Estimates, from a fitted model

For each compound: ML-estimated fundamental gap [electron volts]; ML-estimated compression modulus [gigapascals]; ML-estimated high-frequency dielectric constant; ML-estimated thermal conductivity [W/mK]
As3H18IrN6O6S6 (C2/c) = 2.63 15.6 3.3 1.41
rhombohedral CrBr2.7Cl0.3 (No. 148) = 1.63 19.2 4.5 1.35
YMg2PSe2 = 2.35 60 6.8 2.53
rhombohedral Lu4O9Zn3 (No. 146) = 4.28 149 3.7 5.7
In0.7Al0.3Sb = 0.72 49.7 13 5.1
K3SbO4 = 3.66 42.3 2.7 2.31
Ag2SiSe3 = 1.86 46.8 7.0 0.216
HoFe0.6Cr0.4O3 = 1.89 184 5.0 3.38
GaSb0.83Bi0.17 = 0.34 58 16 6.2
monoclinic Rb3GdAs2S8 (No. 15) = 2.28 19.1 4.4 0.91
Si2TeO5 = 4.39 47.3 3.1 4.28
AgSmSe2 = 1.62 56 7.9 0.85
Zn0.95Hg0.05Te = 1.97 49.2 7.4 4.47
BaSe0.75S0.25 = 3.38 42.7 4.7 3.40
MnBe(GeO2)2 = 2.74 75 4.4 2.87
Sr6Al4B14O33 = 5.62 80 2.8 2.96